Surrogate-model predictions

Formula	Theory	Ideal work of separation [J m⁻²]
BaSnO₃ (110)/NaAlF₄ (010)	ML-estimated r2SCAN+rVV10	0.5